Predictions of a model fitted to DFT (not calculations).

amorphous bismuth-germanium (54 at.% Bi and 46 at.% Ge) by ML-r2SCAN meta-GGA (remark: a learned potential made the glass; the modulus is about 15% above a fully relaxed glass's) → Young's modulus 37.0 GPa
AgCuF3 (space group No. 6) by ML-r2SCAN meta-GGA → bulk modulus 70 GPa
V3Ir/4H-SiC(000-1) interface by ML-r2SCAN meta-GGA → interface energy 2.07 J/m²
1L-PbI2 supported on In(001) by ML-r²SCAN+rVV10 → unrelaxed work of separation 0.24 J/m²
1L-HfS2 supported on Ni(111) by ML-r²SCAN+rVV10 → unrelaxed work of separation 1.34 J/m²
Pb3Mn2Te6 (space group No. 70), (103) face by ML-r²SCAN+rVV10 → surface energy 0.38 J/m2
Na2In2TeSe3 (space group No. 5), Na vacancy by ML-HSE06 hybrid DFT (remark: further charges may be stable) → transition level above valence band (0/-1) 0.44 eV
Cs8AuIn8Ga3 (space group No. 52), temperature: 300 by ML-r2SCAN meta-GGA → mean lattice thermal conductivity with one isotope of each element at 300 K by the Boltzmann equation in r2SCAN 0.245 W/(m K)